ML estimates for possibly hypothetical materials (not first-principles results):

At the ML-HSE06 level, GdB3O3P2 in P63/mmc shows a predicted band gap of 2.14 eV.

At the ML-r2SCAN on a learned potential's paths level, Ni vacancy migration in nickel(II) sulfide in P42/m (ion charge: 2, path: the easiest) shows an E_mig of 1.21 eV.

At the ML-r2SCAN+rVV10 level, SrCl2(110) on top of Y2S3(10-1) (remark: this method failed a lab check) shows a work of separation of 0.68 J m⁻².

At the ML-r2SCAN+rVV10 with HSE06 band edges level, VRh3(100)/BaO(100) (remark: this method failed a lab check) shows an n-type Schottky barrier height of 0.03 eV.

According to ML-HSE06 + spin-orbit coupling, the interface of In0.1875Al0.125Ga0.6875As0.125P0.875 with AlSb (substrate: GaSb(001)) (remark: this method failed a lab check) has a conduction band offset of AlSb with respect to In0.1875Al0.125Ga0.6875As0.125P0.875 of 0.91 eV.

At the ML-r2SCAN+rVV10 level, amorphous HfSiWON (22.2 at.% Hf, 9.5 at.% Si, 3.5 at.% W, 45.9 at.% O and 18.8 at.% N) (remark: a learned potential made the glass) shows a density of 7.73 g cm⁻³.

According to ML-r2SCAN+rVV10, TaB2(10-12) on top of Ru(10-11), fit 4 (remark: this method failed a lab check) has a work of separation of 5.16 J m⁻².

According to an ML model of a dielectric-dependent hybrid + spin-orbit coupling, the interface of β-(In0.25Ga0.75)2O3 with β-(In0.125Ga0.875)2O3 (substrate: β-Ga2O3(001)) (remark: this method failed a lab check) has a valence band offset of β-In0.5Ga1.5O3 with respect to β-In0.25Ga1.75O3 of 0.11 eV.